Approximate values: calculated results with some random noise added.

For a system consisting of $\mathrm{Ru_{i}}$ diffusion in rhombohedral yttrium oxyfluoride (charge state +2) (remark: r2SCAN's barrier changed by +0.42 eV from the smaller supercell to the larger, so it may not be converged in the cell's size; In r2SCAN the search met a form with two or more host atoms on other elements' sites, 3.0 eV under the path's top; If the spin changes on the way, to 2 unpaired electrons, the barrier in r2SCAN could be as low as 4.18 eV; If the spin changes on the way, to 2 unpaired electrons, the barrier in HSE06 could be as low as 4.18 eV), the approximate HSE06 2D migration barrier in the (0 0 1) plane is 5.40 eV.
The value we adopt for the approximate r2SCAN 2D migration barrier in the (0 0 1) plane of $\mathrm{Fe_{i}}$ diffusion in 4H-silicon carbide (charge state +2) (remark: At the highest saddle the closed shell isn't the lowest electronic state; If the spin changes on the way, to 4 unpaired electrons, the barrier in r2SCAN could be as low as 2.48 eV; If the spin changes on the way, to 4 unpaired electrons, the barrier in HSE06 could be as low as 2.27 eV; If the spin changes on the way, to 2 unpaired electrons, the barrier in r2SCAN in the smaller cell could be as low as 2.63 eV) is about 2.76 eV.
The approximate r2SCAN value of the migration energy barrier along the [0 1 0] direction for $\mathrm{Ga_{i}}$ diffusion in orthorhombic yttrium fluoride (charge state +3) is 1.79 eV.
Applied to $\mathrm{Si_{i}}$ diffusion in zinc-blende aluminum arsenide (charge state +2) (remark: At the highest saddle the closed shell isn't the lowest electronic state), approximate HSE06 gives the E$_{mig}$ for 3D diffusion as 2.24 eV.
Next is $\mathrm{Zn_{i}}$ diffusion in garnet YAG (charge state +2), where approximate HSE06 puts the E$_{mig}$ for 3D diffusion at about 0.78 eV.
Based on approximate HSE06, the 2D migration barrier in the (0 0 1) plane for O-vacancy-assisted migration of O-site F in tetragonal tin monoxide (charge state +1) is estimated at about 1.21 eV.
Density functional theory with approximate HSE06 puts the 2D migration barrier in the (0 0 1) plane for $\mathrm{C_{i}}$ diffusion in rhombohedral lanthanum aluminate (charge state +4) at 2.3 eV.
